# Properties predicted by machine learning for materials that may not exist (not first-principles results)

With ML-HSE06+SOC, we obtain for the SiGe (Ge content 93.75%)–SiGe (Ge content 6.25%) heterointerface grown on Ge(110) (remark: this method failed a lab check) a conduction band offset E<sub>c</sub>(second layer) − E<sub>c</sub>(first layer) of -0.42 eV.

Calculations on a La atom occupying a Ca lattice site in calcium niobium oxide (Ca<sub>4</sub>Nb<sub>2</sub>O<sub>9</sub>) in P2<sub>1</sub>/c with ML-r2SCAN with HSE06 band edges (remark: further charges may be stable) yield an ε(+/0) − E<sub>v</sub> of 4.41 eV.

Calculations on the Ag<sub>2</sub>Ba<sub>4</sub>Ge<sub>3</sub>Se<sub>6</sub>(1 0 0) surface in I-4 (from the bulk band edges) with ML-r2SCAN+rVV10 yield an ionization energy of 4.09 eV.

Calculations on CaZn<sub>2</sub>Ga intermetallic in Pnma with ML-DFT-r2SCAN yield an E<sub>f</sub> of -0.37 eV per atom.

With ML-r2SCAN+U, we obtain for manganese hafnium oxide (MnHfO<sub>4</sub>) in Cmmm (remark: without LO-TO splitting) a top zone-centre optical mode of 783 cm^-1.

Calculations on RuZn<sub>2</sub>Y<sub>2</sub>LaO<sub>8</sub> in P312 (temperature: 300) with ML-r2SCAN+rVV10 yield a Tr(κ<sub>L</sub>)/3 of the isotopically pure material at room temperature (BTE, r2SCAN functional) of 4.2 W/(m·K).

With an ML model of the study of adsorption in HSE06 (starting from r2SCAN's structures), we obtain for the (0 1 1) surface of samarium yttrium oxide (SmY<sub>7</sub>O<sub>12</sub>) in C2/c an energy of hydrogen adsorption with the Heyd–Scuseria–Ernzerhof (HSE06) functional of 0.50 eV.

Calculations on amorphous Sb32Ge22S46 with ML-r2SCAN with HSE06's shift (remark: a learned potential made the glass; this method failed a lab check) yield an estimated Tauc-plot optical bandgap of 0.84 eV.